Ti<sub>6</sub>Hf<sub>2</sub>Mo in #147; ML-r2SCAN; plasma frequency 2.24 eV
amorphous Ba42Si35Ta23 oxide; an ML model of a learned potential; density 4.94 g/cm³
CaInSn<sub>2</sub> in #123; ML-r2SCAN; predicted band gap 0.00 eV
Y<sub>2</sub>Ir<sub>3</sub>Ga in #166, (10-17) face; an ML model of the study of adsorption in HSE06 (starting from r2SCAN's structures); adsorption energy of H by HSE06 -0.98 eV
amorphous Te-Sb-Ge (34 at.% Sb and 25 at.% Ge, balance Te); ML-r2SCAN+rVV10 (remark: a learned potential made the glass); Young's modulus 27.3 GPa
crystalline Pt<sub>3</sub>HfN<sub>4</sub>–amorphous HfO<sub>2</sub> interface; ML-r2SCAN (remark: a learned potential made the glass); unrelaxed work of separation 1.97 J/m²
Th<sub>2</sub>SbN<sub>2</sub> in #139, (112) face; ML-RPBE; adsorption energy of N by RPBE 0.29 eV
Ti<sub>3</sub>SnO<sub>8</sub> in #3, Na at an interstitial site (Na<sub>i</sub>); an ML model of the study of a defect (r2SCAN, against HSE06's band edges) (remark: further charges may be stable); defect's formation energy in mid-gap, under the growth that favours it 1.25 eV
Cu<sub>2</sub>ZnSiTe<sub>4</sub> in #121, temperature: 300; ML-r2SCAN+rVV10; mean lattice thermal conductivity with one isotope of each element at 300 K by the Boltzmann equation in r2SCAN 9.5 W/(m K)
arsenopyrite-type RhSb<sub>2</sub>, (21-1) face; ML-r2SCAN; ionization energy 4.80 eV
La<sub>2</sub>Mg<sub>2</sub>Te<sub>5</sub> in #6; ML-r2SCAN+rVV10; formation energy -1.46 eV/atom
Ge<sub>2</sub>OI<sub>5</sub> in #12, (001) face; ML-r2SCAN; ionization energy 6.25 eV